Calculated results with some random noise added

- monoclinic HfO2 (space group P21/c), La on Hf's site next to Sr on Hf's site: approximate HSE06 (remark: the host may rearrange around La_Hf–Sr_Hf(0); the host may rearrange around Sr_Hf(0)) binding energy of the complex for neutral pair from neutral constituents (isolated defects minus complex) 0.78 eV
- θ-Al₂O₃ (space group C2/m), v_Al-mediated Zr_Al diffusion, charge state -2: approximate r2SCAN migration energy along [0 1 0] 2.86 eV